| formula | symmetry | system | method | remark | result |
|---|---|---|---|---|---|
| Li₂PtRh₂ | #136 | - | ML-DFT-r2SCAN | - | shear modulus G 61 GPa |
| interface between amorphous Lu₀.₈Sn₀.₂O₁.₆ and Ga₂AsSb | - | - | ML-r²SCAN with hybrid band edges | a learned potential made the glass; this method failed a lab check | conduction band offset (CBO, Lu₀.₈Sn₀.₂O₁.₆ minus Ga₂AsSb) 1.51 eV |
| K₂NaGaAs₂ | #64 | - | ML-DFT-HSE06 | - | estimated VBM–CBM gap 1.46 eV |
| a-Ge₁₁Sb₄Te₈₅ | - | - | ML-r²SCAN+rVV10 | a learned potential made the glass | density (d) 5.62 g/cm^3 |
| Ba₂Ti₃O₈ | #59 | - | ML-DFT-r2SCAN | - | Tr(κ_L)/3 of the isotopically pure material at 300 K (BTE, r2SCAN functional) 2.94 W m⁻¹ K⁻¹ |
| V₃Mn₂Si₃ | #193 | - | ML-DFT-r2SCAN | - | bulk modulus B 160 GPa |
| amorphous 78.6Ta₂O₅–21.4SiO₂ (mol%) | - | - | ML-r²SCAN+rVV10 | a learned potential made the glass | Young's modulus E 88 GPa |
| Rb3Ca2SbO6 | C2/m | - | ML-DFT-r2SCAN | - | shear modulus G 45.9 GPa |
| amorphous 43.9SnO₂–22In₂O₃–34.1ZnO (mol%) | - | - | ML-r²SCAN+rVV10 | a learned potential made the glass | Young's modulus E 112 GPa |
| NbP(001) (I4₁md)/AlP(110) (F4̄3m) Schottky contact | - | - | ML-r²SCAN+rVV10 with HSE06 band edges | this method failed a lab check | n-type barrier height 0.89 eV |
| amorphous Ta61Sb25Bi14 oxide | - | - | ML-r²SCAN+rVV10 | a learned potential made the glass | Young's modulus E 84 GPa |
| V2CSb2 | Pmn21 | - | ML-DFT-r2SCAN | - | estimated VBM–CBM gap 0.00 eV |
| a-Ag₁₃Se₅₂Te₃₅ | - | - | ML-r²SCAN+rVV10 | a learned potential made the glass | density (d) 5.66 g/cm^3 |
| Be₅In₄Te₅S₆ | #164 | - | ML-r²SCAN+rVV10 | - | Tr(κ_L)/3 of the isotopically pure material at 300 K (BTE, r2SCAN functional) 4.7 W m⁻¹ K⁻¹ |
| a-B₇₇H₁₀Hf₇Zr₆ (density 2.343 g/cm³) | - | - | ML-DFT-r2SCAN | a learned potential made the glass | static dielectric constant ε_0 17.8 |
| Cu₃AgP₈ | #1 | zinc in an interstitial position, in the growth that favours it most | ML-r²SCAN+rVV10 with HSE06 band edges | further charges may be stable | E_form (E_F at midgap) 2.35 eV |